A machine-learned model estimated all of the following values to approximate the stated functional; they are not calculations or measurements. Some random noise has been added.

Note that the ML-estimated r2SCAN bulk-to-interface transfer energy (dopant energy at the best interface site minus that in the semiconductor) for N at an interstitial site at the interface between Al and Si(110) (remark: an idealized interface) is about -1.78 eV.
The short answer is that the ML-estimated HSE06 binding energy (positive if they attract) (between neutral defects) for Ag on Si's site next to Cl on C's site in 3C-SiC (F-43m) is 4.0 eV.
The ML-estimated r2SCAN+rVV10 result for the relaxed separation energy per unit area of Ba(110) in contact with Ni₂Si(210) across an interface containing 1.0e15 O atoms per square centimetre (remark: this method has passed no lab check, and failed one on pairs that react) is 0.98 J/m2.
The predicted work of adhesion (energy per area to part the interface into relaxed surfaces, leaving the impurity where the energy is lower) for Cd(0001) on B-terminated ScB₂(112̄1) with 11.9 atoms of Cl per square nanometre between them (remark: not checked against measurements), using ML-estimated r2SCAN, is 1.09 J/m2.
Result for the interface between Mo(110) and Mo₂N(001) containing 0.12 ML of Ti (remark: this method has passed no lab check, and failed one on pairs that react), ML-estimated r2SCAN+rVV10 level, separation energy per unit area (after relaxation, impurity kept on the side that minimizes the energy): 3.98 J/m2.
Using ML-estimated HSE06, we find that the binding energy (positive if they attract) (between neutral defects) for the Cd(Si)-Fe(Ge) associate in zinc-blende SiGe (ordered alloy phase) is 0.6 eV.
Result for WC-terminated W₂C(110) covered first with 12.5 atoms/nm² of P and then with Ca(001) (remark: this method has passed no lab check, and failed one on pairs that react), ML-estimated r2SCAN+rVV10 level, separation energy per unit area (after relaxation, impurity kept on the side that minimizes the energy): 2.23 J/m2.
Within ML-estimated HSE06, the defect-pair binding energy for a pair of adjacent defects in monolayer MoS₂ comprising an extra Li atom on the monolayer and a vacant Mo site (remark: all defects neutral) comes to about 3.00 eV.
Next is the Ni(Ge)-Sc(Ge) complex in rutile GeO2 (P4_2/mnm), where ML-estimated HSE06 puts the E_b (neutral defects, positive if bound) at 0.58 eV.
Entry for B occupying one Si site at the interface of La on Si(001) (remark: an idealized interface): ML-estimated r2SCAN interface segregation energy (referenced to the dopant inside the semiconductor, negative if the best interface site attracts it) = -0.6 eV.
The ML-estimated HSE06 result for the vacancy-dopant cluster binding energy (amount by which the neutral cluster lies below all its isolated neutral parts) of a vacant site bordered by three C and one Al in substitutional positions in diamond cubic Si is 2.38 eV.
Density functional theory with ML-estimated r2SCAN puts the relaxed separation energy per unit area for the interface between Cu(001) and ZrC(110) containing B at an areal density of 7.0 nm^-2 (remark: not checked against measurements) at 2.3 J/m2.
Evaluating the binding energy (positive if they attract) (between neutral defects) for Hf on Ge's site next to interstitial Fe in diamond-cubic Ge (Fd-3m) with ML-estimated HSE06 gives 1.2 eV.
The ML-estimated r2SCAN value of the interfacial segregation energy for Cu on Ge(001) with Al substituting for Ge at the interface (remark: an idealized interface) is -0.6 eV.
For the defect in diamond-cubic germanium made by adding Li at an interstitial site to a vacancy with four N on neighbouring lattice sites, the interstitial trapping energy (energy before capture minus energy after, neutral charge states throughout) at the ML-estimated HSE06 level of theory is 2.1 eV.
The table lists the ML-estimated HSE06 binding energy (positive if they attract) (between neutral defects) for Co on Mo's site next to interstitial Ru in 2H-MoS2 (P63/mmc) as 1.51 eV.
For the binding energy (positive if they attract) (between neutral defects) of a chlorine-on-oxygen substitution adjacent to a chlorine-on-oxygen substitution in tetragonal strontium titanium oxide (I4/mcm, #140), ML-estimated HSE06 yields 0.2 eV.
At the ML-estimated HSE06 level, the Eb for neutral defects (> 0 is attractive) for Bi on S's site next to interstitial Ta in 2H-WS2 (P63/mmc) is 1.29 eV.
